These calculated values have been blurred a little, so none is exact

With approximate hybrid DFT (HSE06), we obtain for Ag_Zn–N_O in wurtzite zinc oxide a pairing energy for Ag_Zn[-1] + N_O[0] → (Ag_Zn-N_O)[-1] (energy released on pairing) of 0.76 eV.
With approximate hybrid DFT (HSE06), we obtain for Al_Ga–C_O in monoclinic gallium oxide a pairing energy for Al_Ga[0] + C_O[-1] → (Al_Ga-C_O)[-1] (energy released on pairing) of -1.09 eV.
Calculations on Se-vacancy-assisted migration of Se-site N in bulk 2H-tungsten diselenide (P63/mmc) (1+ charge state) with approximate DFT (r2SCAN) yield a migration barrier in the (0 0 1) plane of 3.22 eV.
With approximate hybrid DFT (HSE06), we obtain for C on S's site next to Ta on Mo's site in 2H-MoS2 (P63/mmc) a pairing energy for C_S[-1] + Ta_Mo[-1] → (C_S-Ta_Mo)[-2] (energy released on pairing) of -0.73 eV.